{"formula": "Au5ZnIn", "sg": "P4/mmm", "xc": "ML-r2SCAN", "plasma frequency ω_p [eV]": 7.81}
{"formula": "Pd3Ag5", "sg": "#123", "xc": "ML-r2SCAN", "plasma frequency ω_p [eV]": 6.50}
{"formula": "Sc2MgFe9", "sg": "R-3m", "xc": "ML-r2SCAN", "plasma frequency ω_p [eV]": 3.44}
{"formula": "GaRhNiHf", "sg": "#216", "xc": "ML-r2SCAN", "r2SCAN plasma frequency [eV]": 2.43}